{"formula": "Li2TaIn8RePt2", "sg": "I4/mcm", "xc": "ML-r2SCAN+rVV10", "intraband plasma frequency [eV]": 2.94}